Task: estimate the ML-r²SCAN+U result for orthorhombic Ba₂O₅RbU (Immm).
Answer: electron effective mass for density of states calculations 2.25 m_0

Task: estimate the ML-r²SCAN+rVV10 result for monoclinic C₆H₁₂ClNO₂ (P2₁).
Answer: electron effective mass for density of states calculations 5.4 m_0